compound  symmetry  system  theory  remark  result
Ag4Ca3W2  C2/m, #12  -  ML-DFT (r2SCAN)  -  Drude plasma frequency 3.20 eV
SiO2 with a MoOs metal gate  -  -  ML-DFT (r2SCAN)  a learned potential made the glass  ideal work of separation with unrelaxed surfaces 1.57 J m-2
MnO6RaTe  P-1, #2  T = 300 K  ML-r2SCAN+U  -  isotopically pure lattice thermal conductivity 6.4 W/mK
AgBiTi6  Amm2, #38  neutral Bi vacancy, μ_Bi at the Bi-rich limit  ML-DFT (r2SCAN)  -  energy of formation 3.32 eV
Sr8ScGa2In  P2/m  -  ML-DFT (r2SCAN)  -  estimated bandgap 0.00 eV
Co20Se42Ta  P-3, #147  -  ML-r2SCAN+rVV10  -  B_0 71 GPa
Nb5Si3/BeTe(001) contact  -  -  ML-r2SCAN with HSE06 band edges  this method failed a lab check  n-type Schottky barrier height 1.94 eV
Sb(0001)/Sr-terminated orthorhombic perovskite-structured SrZrO3(101)  -  -  ML-r2SCAN+rVV10 with HSE06 band edges  -  n-type Schottky barrier height 3.15 eV
cubic Nb(110) on top of tetragonal AlGaAs2(112) [zincblende (110)]  -  -  ML-r2SCAN+rVV10  this method failed a lab check  ideal work of separation 2.61 J m-2
trigonal Pr2O2S(01-11) on a trigonal Ge2As2Te5(0001) substrate  -  -  ML-r2SCAN+rVV10 with HSE06 band edges  4f levels left out  valence band offset E_v(Pr2O2S) − E_v(Ge2As2Te5) -1.10 eV
Sc2SnS5  Pnc2  -  ML-DFT (r2SCAN)  -  B_0 51.1 GPa
non-crystalline AlSiLaOx (Al:Si:La = 54:27:19)  -  -  an ML model of a learned potential  -  density 3.50 g/cc
GeSeTl  P-3m1, #164  -  ML-GW (G0W0@r2SCAN)  -  estimated bandgap 0.39 eV
GeMoPt2Ta8  P2/m, #10  (001)-oriented surface  ML-DFT (r2SCAN)  -  surface energy γ 2.32 J m-2
Al6BaIr3MnPd4  Pmm2, #25  -  ML-DFT (r2SCAN)  -  formation energy per atom -0.83 eV atom⁻¹
W(100) (Im-3m)/trigonal Ge2Sb2Te5(0001)  -  -  ML-r2SCAN+rVV10 with HSE06 band edges  this method failed a lab check  n-type Schottky barrier height 0.09 eV
ZrO2 with a crystalline Hf3AlN4 metal gate  -  -  ML-DFT (r2SCAN)  a learned potential made the glass; this method failed a lab check  WF_eff 4.07 eV
AlGe2La2  C2/m, #12  -  ML-DFT (r2SCAN)  -  Drude plasma frequency 2.02 eV
AgAlPd2  P2_1/m, #11  (012)-oriented surface  ML-DFT (r2SCAN)  -  surface energy γ 1.29 J m-2
Ag3Gd2RbTe5  Cmcm, #63  (131)-oriented surface  ML-r2SCAN+rVV10  -  surface energy γ 0.52 J m-2
Nb2TaZn  C2/m, #12  -  ML-DFT (r2SCAN)  -  shear modulus of elasticity 49 GPa
Bi10Cd2MoO20  P3m1, #156  temperature: 300  ML-DFT (r2SCAN)  -  κ_L (avg., isotopically pure, 300 K, r2SCAN-BTE) 0.86 W/mK
Cu2GeZn2As2O2  I4/mmm  -  ML-DFT (r2SCAN)  without LO-TO splitting  highest optical phonon frequency at Γ 519 cm^-1
cubic NiMnSb(110)/cubic ZnS(100), coincidence cell 2  -  -  ML-r2SCAN+rVV10 with HSE06 band edges  this method failed a lab check  n-type Schottky barrier height 1.75 eV